Predictions of a model fitted to DFT for possibly hypothetical materials.

CoRh4Ga5 in P4/mmm, no. 123 by ML-r2SCAN → B_0 205 GPa
Ag4LaPt3O12 in C2/m by ML-r2SCAN → rigidity modulus 41 GPa